Values estimated by a neural network for possibly hypothetical materials (not first-principles results):

We ran ML-DFT (r2SCAN) on tetragonal SmNiP2 (103) (space group I4/mmm) and found that its specific surface energy is 1.08 J/m².

When tetragonal ErCr4Al8 (space group I4/mmm) is calculated with ML-DFT (r2SCAN), the B0 is 97 GPa.

When an As atom occupying an O lattice site (AsO) in tetragonal Ge3O4 (space group P4_2/mbc) is calculated with ML-r²SCAN with HSE06 band edges (remark: further charges may be stable), the ε(0/1-) − Ev is 1.11 eV.

We ran ML-DFT (r2SCAN) on a-In38Ba30Ge24Se8 (at.%) (remark: a learned potential made the glass) and found that its static dielectric constant is 22.1.

When triclinic ordered Ba0.5Ca0.5H2 (space group P-1) is calculated with ML-r²SCANh, the enthalpy of formation is -0.61 eV/atom.

We ran ML-DFT (r2SCAN) on Pt2PTe2 (space group P63/mmc) and found that its enthalpy of formation is -0.36 eV/atom.

When hexagonal Ge5C2N4 (10-10) (space group P6_3cm) is calculated with ML-DFT (r2SCAN), the IP is 5.41 eV.

We ran ML-hybrid DFT (HSE06) on tetragonal CaGeP2 (space group P4_12_12) and found that its estimated energy gap is 1.53 eV.